Estimates for ideal, clean interfaces

{"compound": "Fm-3m NbN(100) on F-43m InAs(110)", "method": "ML-predicted r2SCAN+rVV10", "remark": "this method failed a lab check: work of separation", "interfacial work of separation [J/m2]": 1}
{"compound": "TiGe2(010)/Nb5Si3(110) stack", "method": "ML-predicted r2SCAN+rVV10", "interfacial work of separation [J/m2]": 3.43}